# Surrogate-model predictions (not calculations)

Nb3Ir5 (Amm2) / ML-r2SCAN meta-GGA / B_0: 305 GPa
La5Eu5Ag6 (I4/mmm) / ML-r2SCAN meta-GGA / B_0: 35 GPa
Fe5CaB4 (Pmmm) / ML-r2SCAN meta-GGA / B_0: 159 GPa
V6LaGe (I-42m) / ML-r2SCAN meta-GGA / B_0: 113 GPa
LaMgAu4Ga2 (R-3m) / ML-r2SCAN meta-GGA / B_0: 91 GPa
Tl2BaTe2 (R-3m) / ML-r2SCAN+rVV10 / B_0: 24 GPa
BaCa2PdO5 (Immm) / ML-r2SCAN meta-GGA / B_0: 124 GPa
Y3PdAu2 (P4/mmm) / ML-r2SCAN meta-GGA / B_0: 95 GPa
HfSi6C7 (R3) / ML-r2SCAN meta-GGA / B_0: 220 GPa
MgAg12Pd4Se (C2/m) / ML-r2SCAN meta-GGA / B_0: 110 GPa
Li2LaInSe4 (I41/a) / ML-r2SCAN meta-GGA / B_0: 43 GPa
NaGa2AuSe4 (Pmmn) / ML-r2SCAN+rVV10 / B_0: 31 GPa